Estimates, from a fitted model

For each compound: ML-estimated thermal conductivity λ [W/(m K)]; ML-estimated bulk modulus K [GPa]; ML-estimated shear modulus [GPa]; ML-estimated average atomic volume [Å³]; ML-estimated highest zone-center phonon frequency [cm⁻¹]
NaSbWS4 = 1.1, 21.4, 12, 24.1, 441
BiP = 7.7, 43.8, 23, 25.9, 276
Li3SnBi7 = 10, 38.8, 11, 27.1, 202
Cl5N3O4Se = 1.2, 9.7, 5.2, 20.5, 1393
RbV3BaO9 = 1.4, 41.6, 20, 16.43, 988
HoNaTe3Mn = 1.0, 30.4, 16, 30.0, 183
Ga0.77B0.23N = 19, 221, 130, 10.20, 929
RbYTe2O8 (C2/c) = 2.6, 83, 39, 14.39, 822
GdRh4P12 = 7.0, 162, 90, 15.65, 478
CsFe2P2 = 4.3, 48.5, 36, 21.1, 415
CuCr0.11Sn1.89S4 = 1.2, 59, 24, 21.1, 351
ZnCuBi = 34, 65, 23, 20.1, 163
V0.04Nb1.96SC = 23, 207, 100, 13.65, 617
Ca2TiO4 = 3.3, 139, 80, 12.30, 693
ordered BaSe0.5S0.5 = 3.8, 43.5, 25, 34.2, 172
CsRhS2 = 2.8, 49.9, 27, 24.7, 391